Machine-learning estimates, not calculations

Q: What does ML-predicted r2SCAN+rVV10 give for P-3m1 Sc2C(01-11) on Fm-3m Ni(100)?
A: The W_sep is 3.59 J/m2.

Q: What does ML-predicted r2SCAN+rVV10 give for a cubic Ir(110)/hexagonal NbN(10-11) junction?
A: The W_sep is 5.29 J/m2.

Q: What does ML-predicted r2SCAN+rVV10 give for a tetragonal Sn(100)/chalcopyrite-type CuPN₂(110) junction (remark: this method failed a lab check: work of separation)?
A: The W_sep is 1.18 J/m2.

Q: What does ML-predicted r2SCAN+rVV10 give for a tetragonal Ga₂Te₅(100)/rhombohedral NaLuS₂(0001) junction?
A: The W_sep is 0.36 J/m2.

Q: What does ML-predicted r2SCAN+rVV10 give for a rhombohedral CdCN₂(01-12)/cubic AlP(110) junction?
A: The W_sep is 0.66 J/m2.

Task: estimate the ML-predicted r2SCAN+rVV10 result for a cubic AuZn(111)/hexagonal Na₃As(0001) junction (remark: this method failed a lab check: work of separation).
Answer: W_sep 1.47 J/m2

Task: estimate the ML-predicted r2SCAN+rVV10 result for a hexagonal WC(10-10)/cubic GaSb(100) junction (remark: this method failed a lab check: work of separation).
Answer: W_sep 1.71 J/m2

Task: estimate the ML-predicted r2SCAN+rVV10 result for a cubic ZrRh₃(111)/CsCl-type NdHg(111) junction.
Answer: W_sep 3.24 J/m2

Q: What does ML-predicted r2SCAN+rVV10 give for Pm-3m LaB6(111) on Pm-3m Ni3Si(111)?
A: The W_sep is 2.73 J/m2.

Q: What does ML-predicted r2SCAN+rVV10 give for a tetragonal Sr₄As₂O(101)/cubic GeTe(111) junction?
A: The W_sep is 0.97 J/m2.

Task: estimate the ML-predicted r2SCAN+rVV10 result for a B2 HoRh(110)/orthorhombic AuSn₄(010) junction.
Answer: W_sep 2.05 J/m2

Q: What does ML-predicted r2SCAN+rVV10 give for a zircon-type GdVO₄(110)/hexagonal Sc₂O₂S(0001) junction?
A: The W_sep is 1.1 J/m2.

Task: estimate the ML-predicted r2SCAN+rVV10 result for F-43m TiCoSb(110) on P63/mmc SrCuAs(10-10).
Answer: W_sep 1.46 J/m2

Task: estimate the ML-predicted r2SCAN+rVV10 result for an orthorhombic CaAg(010)/B₂₇-TiB(001) junction.
Answer: W_sep 2.14 J/m2

Task: estimate the ML-predicted r2SCAN+rVV10 result for a rhombohedral La₂GeI₂(0001)/cubic AlSb(111)B junction.
Answer: W_sep 0.22 J/m2

Task: estimate the ML-predicted r2SCAN+rVV10 result for Nb(110) deposited on N-terminated antiperovskite-structured Ti₃AlN(001) (remark: this method has passed no lab check, and failed one on pairs that react).
Answer: W_sep 3.58 J/m2